Surrogate-model predictions

Crystal  Space group  Case  Method  Migration barrier [eV]
tetragonal SnO  P4/nmm  interstitial vanadium diffusion, tetragonal, q=+2  ML-estimated r2SCAN  0.95
ZnTe  F-43m  Sb migration by the interstitial mechanism, zinc-blende, charge +3  ML-r2SCAN  1.15
monoclinic InGaZnO₄  P2/m  Coᵢ diffusion, ordered crystalline, q=+1  ML-r2SCAN  0.54
tetragonal GeO₂  P4₂/mnm  Nᵢ diffusion, rutile, q=-3  ML-r2SCAN  1.67
HfO2  Pca21  N migration by the interstitial mechanism, polar orthorhombic, charge +1  surrogate r2SCAN  1.24
TiO2  P42/mnm  Al migration by the interstitial mechanism, rutile, charge +1  estimated r2SCAN  1.22
tetragonal HfSiO₄  I4₁/amd  Asᵢ diffusion, zircon-type, q=+5  ML-HSE06  1.49
Al2O3  R-3c  Cd migration by the vacancy mechanism, corundum, on Al's site, paired with a vacancy of Al, charge -4  surrogate r2SCAN  2.49